Machine-learning estimates, not calculations

ML-predicted HSE06 gives substitutional lutetium on the hafnium sublattice paired with a zirconium atom occupying a hafnium site in polar orthorhombic HfO2 (remark: shallow levels aren't counted) a position of the +1/0 level above the VBM of 0.46 eV.